# Output of a DFT surrogate for real and hypothetical materials

crystal, space group, method, permittivity at 633 nm (ε2)
AgNb2, #129, ML-r2SCAN, 28.5
PtCoY2C, #123, ML-r2SCAN, 15.8
ordered Rb0.5Na2.5Bi, #71, ML-r²SCAN+rVV10, 8.8
SrPdInGa, R3m, ML-r2SCAN, 9.4
SnInCa, #194, ML-r2SCAN, 35.0
PtIrRhSc, #216, ML-r2SCAN, 20.7
In3MgCa2, #164, ML-r2SCAN, 14.4
In3FeBi2, Pmc21, ML-r²SCAN+rVV10, 33.3
AlNi4La2P3, #160, ML-r2SCAN, 14.1
BaY5Au6, Cmmm, ML-r2SCAN, 6.8
Zr4CTe2P, #164, ML-r2SCAN, 15.0
CuNi4Y2P3, #115, ML-r2SCAN, 14.2